Estimated by a model fitted to DFT

crystal  symmetry  case  method  result
beta-Si₃N₄  P6₃/m  Ca_Si–P_Si complex  estimated DFT-HSE06  binding energy (positive if they attract) (between neutral defects) 4.8 eV
diamond-cubic Ge  Fd3̄m  F_Ge–Li_Ge complex  ML-predicted DFT-HSE06  binding energy (positive if they attract) (F_Ge(0) + Li_Ge(-1) → F_Ge–Li_Ge(-1)) 2.91 eV
3C-SiC  F4̄3m  Va_C–Siᵢ complex  ML-DFT-HSE06  binding energy (positive if they attract) (v_C(+1) + Si_i(+2) → v_C–Si_i(+3)) 2.49 eV
alpha-Al₂O₃  -  Si_Al–Cᵢ complex  ML-estimated DFT-HSE06  binding energy (positive if they attract) (Si_Al(0) + C_i(-2) → Si_Al–C_i(-2)) 2.51 eV
diamond cubic Si  Fd-3m  interstitial Cl next to interstitial H  ML-DFT-HSE06  binding energy (positive if they attract) (Cl_i(+1) + H_i(-1) → Cl_i–H_i(0)) 1.72 eV
wurtzite GaN  P6₃mc  W_Ga–Beᵢ complex  surrogate DFT-HSE06  binding energy (positive if they attract) (W_Ga(0) + Be_i(+2) → W_Ga–Be_i(+2)) 0.55 eV
polar orthorhombic HfO₂  Pca2₁  C_O–Na_Hf complex  estimated DFT-HSE06  binding energy (positive if they attract) (Fermi level at the conduction band's bottom) -1.45 eV
HfZrO4  Pc  Re on Zr's site next to interstitial C, an ordered alloy  ML-estimated DFT-HSE06  binding energy (positive if they attract) (Fermi level at mid-gap) 0.11 eV
sinoite (Si₂N₂O)  -  Mn_Si–Va_N complex  estimated DFT-HSE06  binding energy (positive if they attract) (Fermi level at mid-gap) 2.76 eV
monoclinic ZrO₂  P2₁/c  F_O–Naᵢ complex  ML-predicted DFT-HSE06  binding energy (positive if they attract) (Fermi level at the conduction band's bottom) 0.35 eV
InGaZnO₄  P2/m  Nb_Zn–Si_Ga complex, ordered alloy  estimated DFT-HSE06  binding energy (positive if they attract) (Nb_Zn(+2) + Si_Ga(+1) → Nb_Zn–Si_Ga(+3)) -0.48 eV
wurtzite ZnO  -  Mn_Zn–Sr_Zn complex  ML-estimated DFT-HSE06  binding energy (positive if they attract) (Mn_Zn(+2) + Sr_Zn(0) → Mn_Zn–Sr_Zn(+2)) 0.2 eV
2H-AlN  -  Clᵢ–Oᵢ complex  ML-DFT-HSE06  binding energy (positive if they attract) (Cl_i(-1) + O_i(-2) → Cl_i–O_i(-3)) -0.14 eV
diamond (C)  -  Bi_C–Bi_C complex  ML-estimated DFT-HSE06  binding energy (positive if they attract) (between neutral defects) 1.86 eV
cubic GaAs  -  Be_Ga–Oᵢ complex  surrogate DFT-HSE06  binding energy (positive if they attract) (Be_Ga(-1) + O_i(0) → Be_Ga–O_i(-1)) 0.35 eV
bixbyite In₂O₃  -  Ba_In–Br_O complex  estimated DFT-HSE06  binding energy (positive if they attract) (between neutral defects) 2.45 eV
rocksalt MgO  -  Crᵢ–Naᵢ complex  ML-DFT-HSE06  binding energy (positive if they attract) (Cr_i(+3) + Na_i(+1) → Cr_i–Na_i(+4)) -1.06 eV
beta-Ga₂O₃  C2/m  Ag_Ga–Naᵢ complex  surrogate DFT-HSE06  binding energy (positive if they attract) (Fermi level at mid-gap) 1.28 eV
c-BN  -  Li_B–Zr_B complex  estimated DFT-HSE06  binding energy (positive if they attract) (Fermi level at the valence band's top) 1 eV
CuAu-type InGaAs₂  -  Be_Ga–Fᵢ complex, ordered alloy  ML-DFT-HSE06  binding energy (positive if they attract) (Be_Ga(-1) + F_i(0) → Be_Ga–F_i(-1)) 0.31 eV
rhombohedral LaAlO3  R-3c  Be on La's site next to Sb on Al's site  estimated DFT-HSE06  binding energy (positive if they attract) (between neutral defects) 3.73 eV
hafnon (HfSiO₄)  -  B_Hf–Mnᵢ complex  ML-estimated DFT-HSE06  binding energy (positive if they attract) (B_Hf(-1) + Mn_i(+1) → B_Hf–Mn_i(0)) 2.59 eV
2H-WSe₂  P6₃/mmc  Al_W–Oᵢ complex  ML-estimated DFT-HSE06  binding energy (positive if they attract) (between neutral defects) 0.75 eV